To the reader: each result here is what a machine-learned model estimates the named functional would give, not a calculation or measurement. Some random noise has been added.

The estimated r2SCAN value of the minimum segregation energy (interface minus semiconductor interior, at the most favourable site) for Ca on Si(110) with the C-on-Si substitution at the interface (remark: an idealized interface) is -1.27 eV.
System: a La substitutional on Si adjacent to a Zr substitutional on Si (LaSi–ZrSi) in zinc blende SiGe (atomically ordered alloy); functional: estimated HSE06; pair binding energy (positive if bound) for neutral pair from neutral constituents: 1.30 eV.
The estimated r2SCAN+rVV10 data give the work of separation for the Au(001)/VB(111) boundary decorated with Si at an areal density of 3.8 nm^-2 (remark: this method has passed no lab check, and failed one on pairs that react) as 2.8 J m⁻².
The entry for Au(111) deposited over 8.3 atoms/nm² of Cl on SnO₂(101) (remark: not checked against measurements) records the estimated r2SCAN relaxed separation energy per unit area as about 0.1 J m⁻².
Evaluating the capture energy (drop in energy on adding one neutral interstitial to the neutral cluster) for a vacancy decorated with two In on adjacent substitutional sites in elemental silicon with the Zn_i defect attached with estimated HSE06 gives 3.0 eV.
With exchange and correlation described by estimated r2SCAN, the segregation energy for an extra C atom between lattice sites at the interface of Ge(111) with an overlayer of VSi₂ (remark: an idealized interface) is -3.8 eV.
If you need the relaxed work of separation (cost per unit area of detaching the film, with the impurity on the more favourable face) for the Au(001)/TiN(001) interface with 0.80 ML of B (remark: this method has passed no lab check, and failed one on pairs that react), estimated r2SCAN+rVV10 gives 2.08 J m⁻².
